1. ZrRh2Au intermetallic (P4/mmm): ML-DFT (r2SCAN) reflectance at the dip minimum 52.6 %
2. CaAu4Al4 intermetallic (P42/nmc): ML-DFT (r2SCAN) reflectance at the dip minimum 57.6 %
3. Sr2Ga3 intermetallic (Pnna): ML-r2SCAN+rVV10 reflectance at the dip minimum 40.9 %
4. SmCu4Mn intermetallic (F-43m): ML-DFT (r2SCAN) reflectance at the dip minimum 49.4 %
5. Y6P3TeSe2 (C2/m): ML-DFT (r2SCAN) reflectance at the dip minimum 11.0 %
6. Hf4GeN3 (P63/mmc): ML-DFT (r2SCAN) reflectance at the dip minimum 61.7 %
7. Sr3Pt8Sn intermetallic (R3m): ML-DFT (r2SCAN) reflectance at the dip minimum 50.5 %
8. YOsCa intermetallic (P-62m): ML-DFT (r2SCAN) reflectance at the dip minimum 49.5 %